crystal, symmetry, method, estimated band gap [eV]
AgFP, R3̄m, ML-HSE06, 1.15